| compound | functional | remark | electron injection barrier [eV] |
|---|---|---|---|
| amorphous Nb0.8Ba0.2O2.2 on Si | ML-r²SCAN with hybrid band edges | a learned potential made the glass; this method failed a lab check | 0.43 |
| Si with a Nb0.7Zr0.3O2.01N0.22 overlayer | ML-r²SCAN with hybrid band edges | a learned potential made the glass; this method failed a lab check | 0.14 |
| InAlAs2 with a Ga0.8B0.2O1.5 overlayer | ML-r²SCAN with hybrid band edges | a learned potential made the glass; this method failed a lab check | 0.11 |
| 1L-WS2 with a La0.6Si0.4O1.7 overlayer | ML-r²SCAN with hybrid band edges | a learned potential made the glass; this method failed a lab check | 3.21 |
| GaN with a Si0.7Hf0.3O1.71N0.19 overlayer | ML-r²SCAN with hybrid band edges | a learned potential made the glass; this method failed a lab check | 3.19 |
| 1L-MoSe2 with a Si0.7Tb0.3O1.85 overlayer | ML-r²SCAN with hybrid band edges | a learned potential made the glass; this method failed a lab check; 4f levels left out | 2.36 |
| amorphous Lu0.9Ca0.1O1.45 on GaN | ML-r²SCAN with hybrid band edges | a learned potential made the glass; this method failed a lab check | 1.33 |
| amorphous La0.9Hf0.1O1.13N0.28 on GaN | ML-r²SCAN with hybrid band edges | a learned potential made the glass; this method failed a lab check | 1.02 |
| GaN with a La0.9Y0.1O1.5 overlayer | ML-r²SCAN with hybrid band edges | a learned potential made the glass; this method failed a lab check | 1.67 |
| amorphous In0.5Y0.5O1.29N0.14 on Ge | ML-r²SCAN with hybrid band edges | a learned potential made the glass; this method failed a lab check | 0.50 |
| 4H-SiC with an Al0.5Ge0.5O1.5N0.17 overlayer | ML-r²SCAN with hybrid band edges | a learned potential made the glass; this method failed a lab check | 0.16 |
| amorphous CaSiO3 on Ge | ML-r²SCAN with hybrid band edges | a learned potential made the glass; this method failed a lab check | 3.43 |